Machine-learning estimates for known or invented materials (not first-principles results):

ML-r²SCAN predicts that the interface between crystalline CuPt and ZrO₂ (remark: a learned potential made the glass) has an unrelaxed W_sep of 1.23 J/m^2. ML-r²SCAN predicts that the interface between crystalline Mo₃VN₄ and Al₂O₃ (remark: a learned potential made the glass) has an unrelaxed W_sep of 1.40 J/m^2. ML-r²SCAN gives the interface between ZrTi and HfO₂ (remark: a learned potential made the glass) an unrelaxed W_sep of 4.01 J/m^2. ML-r²SCAN predicts that In3Ru on amorphous ZrO2 (remark: a learned potential made the glass) has an unrelaxed W_sep of 0.46 J/m^2. ML-r²SCAN gives AgCd on amorphous HfSiO4 (remark: a learned potential made the glass) an unrelaxed W_sep of 0.31 J/m^2. ML-r²SCAN gives the interface between crystalline Pd and HfO₂ (remark: a learned potential made the glass) an unrelaxed W_sep of 1.11 J/m^2. ML-r²SCAN gives the interface between RhIn and HfO₂ (remark: a learned potential made the glass) an unrelaxed W_sep of 0.75 J/m^2. ML-r²SCAN gives the interface between BaTl and Al₂O₃ (remark: a learned potential made the glass) an unrelaxed W_sep of 1.80 J/m^2. ML-r²SCAN gives Fe3Cd on amorphous HfO2 (remark: a learned potential made the glass) an unrelaxed W_sep of 0.75 J/m^2. ML-r²SCAN predicts that the interface between Mo₃La and Al₂O₃ (remark: a learned potential made the glass) has an unrelaxed W_sep of 2.32 J/m^2. ML-r²SCAN gives the interface between Lu₃Zn and Al₂O₃, with 4.5 O/nm² at the interface (remark: a learned potential made the glass) an unrelaxed W_sep of 3.74 J/m^2. ML-r²SCAN gives the interface between ScRu and Al₂O₃ (remark: a learned potential made the glass) an unrelaxed W_sep of 3.37 J/m^2. ML-r²SCAN gives the interface between crystalline W₃TaN₄ and Al₂O₃, with 7 O/nm² at the interface (remark: a learned potential made the glass) an unrelaxed W_sep of 3.38 J/m^2. ML-r²SCAN predicts that the interface between LaNi and HfO₂ (remark: a learned potential made the glass) has an unrelaxed W_sep of 2.89 J/m^2. ML-r²SCAN gives crystalline Ti3HfC4 on amorphous HfO2 with 4.5 O/nm² between them (remark: a learned potential made the glass) an unrelaxed W_sep of 3.82 J/m^2. ML-r²SCAN predicts that the interface between Lu₃W and Al₂O₃ (remark: a learned potential made the glass) has an unrelaxed W_sep of 3.81 J/m^2. ML-r²SCAN predicts that the interface between largely disordered BaRu and Al₂O₃ (remark: a learned potential made the glass) has an unrelaxed W_sep of 2.52 J/m^2. ML-r²SCAN gives MnZr on amorphous HfO2 with 2 O/nm² between them (remark: a learned potential made the glass) an unrelaxed W_sep of 3.55 J/m^2. ML-r²SCAN gives the interface between Zn₃Ca and HfO₂ (remark: a learned potential made the glass) an unrelaxed W_sep of 2.20 J/m^2. ML-r²SCAN gives the interface between La₃Si and HfO₂ (remark: a learned potential made the glass) an unrelaxed W_sep of 3.13 J/m^2. ML-r²SCAN predicts that the interface between WSi and Al₂O₃ (remark: a learned potential made the glass) has an unrelaxed W_sep of 1.21 J/m^2. ML-r²SCAN gives the interface between crystalline Ta₃Re and ZrO₂ (remark: a learned potential made the glass) an unrelaxed W_sep of 3.84 J/m^2. ML-r²SCAN gives the interface between Pt₃Tl and SiO₂ (remark: a learned potential made the glass) an unrelaxed W_sep of 0.17 J/m^2. ML-r²SCAN gives the interface between HfSb and SiO₂ (remark: a learned potential made the glass) an unrelaxed W_sep of 0.36 J/m^2. ML-r²SCAN gives the interface between GaTa and HfSiO₄ (remark: a learned potential made the glass) an unrelaxed W_sep of 0.60 J/m^2. ML-r²SCAN predicts that the interface between W₃Nb and HfSiO₄ (remark: a learned potential made the glass) has an unrelaxed W_sep of 1.97 J/m^2. ML-r²SCAN predicts that the interface between Ta₃Ni and ZrO₂, with 2 O/nm² at the interface (remark: a learned potential made the glass) has an unrelaxed W_sep of 3.71 J/m^2. ML-r²SCAN gives the interface between crystalline MoTiN₂ and HfO₂ (remark: a learned potential made the glass) an unrelaxed W_sep of 1.99 J/m^2. ML-r²SCAN gives largely disordered Al on amorphous SiO2 (remark: a learned potential made the glass) an unrelaxed W_sep of 0.96 J/m^2. ML-r²SCAN predicts that Cd3Ti on amorphous Al2O3 (remark: a learned potential made the glass) has an unrelaxed W_sep of 0.98 J/m^2. ML-r²SCAN predicts that the interface between Ta₃Tc and HfO₂, with 7 O/nm² at the interface (remark: a learned potential made the glass) has an unrelaxed W_sep of 3.20 J/m^2. ML-r²SCAN predicts that the interface between crystalline Co and HfO₂, with 2 O/nm² at the interface (remark: a learned potential made the glass) has an unrelaxed W_sep of 2.06 J/m^2.